ML estimates for real and hypothetical materials (not calculations):

K2Li(NH2)3 (space group P42/m) was studied in ML-r2SCAN meta-GGA, where its mean vibrational frequency equals 897 cm^-1.
calcium magnesium platinum oxide (Ca5Mg2PtO7) (space group No. 42) was studied in ML-r2SCAN+U, where its mean vibrational frequency equals 305 cm^-1.
BaBOF3 (space group No. 14) was studied in ML-r2SCAN meta-GGA, where its mean vibrational frequency equals 411 cm^-1.
the Mn-Ga-Al compound MnGa2Al (space group No. 2) was studied in ML-r2SCAN meta-GGA, where its mean vibrational frequency equals 181 cm^-1.
Bi2Si2O7 (space group No. 14) was studied in ML-r2SCAN meta-GGA, where its mean vibrational frequency equals 415 cm^-1.
ZnCoBeO4 (space group P-1) was studied in ML-r2SCAN+U, where its mean vibrational frequency equals 450 cm^-1.
bismuth magnesium vanadium oxide (BiMgVO5) (space group No. 14) was studied in ML-r2SCAN meta-GGA, where its mean vibrational frequency equals 372 cm^-1.
Within ML-r2SCAN+rVV10, MgScAgSe3 (space group Pnma) is found to have a mean vibrational frequency of 149 cm^-1.
Within ML-r2SCAN+rVV10, IrSe6Cl3 (space group No. 167) is found to have a mean vibrational frequency of 161 cm^-1.
Cs3AsO4 (space group No. 62) was studied in ML-r2SCAN meta-GGA, where its mean vibrational frequency equals 250 cm^-1.
MgB4O7 (space group No. 63) was studied in ML-r2SCAN meta-GGA, where its mean vibrational frequency equals 673 cm^-1.
Nb2SiO5 (space group No. 15) was studied in ML-r2SCAN+U, where its mean vibrational frequency equals 434 cm^-1.
cesium rubidium cobalt chloride (Cs2RbCoCl6) (space group No. 71) was studied in ML-r2SCAN+U+rVV10, where its mean vibrational frequency equals 121 cm^-1.
Within ML-r2SCAN meta-GGA, Ca5SbAs3P4 (space group No. 1) is found to have a mean vibrational frequency of 186 cm^-1.
Within ML-r2SCAN+rVV10, lithium cobalt arsenide (LiCoAs) (space group No. 129) is found to have a mean vibrational frequency of 228 cm^-1.
calcium aluminum gallium oxide (Ca3Al4Ga2O12) (space group No. 12) was studied in ML-r2SCAN+rVV10, where its mean vibrational frequency equals 417 cm^-1.
cesium tungsten sulfide (Cs2WS4) (space group No. 62) was studied in ML-r2SCAN+rVV10, where its mean vibrational frequency equals 167 cm^-1.
CuHfTeO6 (space group P-31c) was studied in ML-r2SCAN meta-GGA, where its mean vibrational frequency equals 364 cm^-1.
Within ML-r2SCAN meta-GGA, DyScO2S (space group No. 99) is found to have a mean vibrational frequency of 304 cm^-1.
Within ML-r2SCAN+rVV10, CdIn2Te4 (space group I-4) is found to have a mean vibrational frequency of 105 cm^-1.
Within ML-r2SCAN+U, Mn2Ti3Sb(PO4)6 (space group No. 146) is found to have a mean vibrational frequency of 474 cm^-1.
cesium potassium indium arsenide (Cs4K2InAs3) (space group No. 200) was studied in ML-r2SCAN+rVV10, where its mean vibrational frequency equals 85 cm^-1.
lanthanum niobium oxide (LaNb7O19) (space group No. 188) was studied in ML-r2SCAN meta-GGA, where its mean vibrational frequency equals 366 cm^-1.
ScAu2Si2 (space group I4/mmm) was studied in ML-r2SCAN meta-GGA, where its mean vibrational frequency equals 180 cm^-1.
Within ML-r2SCAN+U, iron oxide (Fe14O15) (space group No. 2) is found to have a mean vibrational frequency of 297 cm^-1.
BaZnTi2Ge2O10 (space group No. 4) was studied in ML-r2SCAN meta-GGA, where its mean vibrational frequency equals 374 cm^-1.
Within ML-r2SCAN+U, calcium platinum oxide (CaPtO3) (space group No. 148) is found to have a mean vibrational frequency of 359 cm^-1.
Within ML-r2SCAN meta-GGA, GeP2 (space group No. 205) is found to have a mean vibrational frequency of 241 cm^-1.
Within ML-r2SCAN meta-GGA, Na8Pr7AgP16S48 (space group No. 2) is found to have a mean vibrational frequency of 243 cm^-1.
Mg3Se2S (space group P63/mmc) was studied in ML-r2SCAN meta-GGA, where its mean vibrational frequency equals 192 cm^-1.
Within ML-r2SCAN+rVV10, GeSbS3 (space group No. 148) is found to have a mean vibrational frequency of 190 cm^-1.
Within ML-r2SCAN meta-GGA, chromium boride (Cr5B6) (space group No. 65) is found to have a mean vibrational frequency of 474 cm^-1.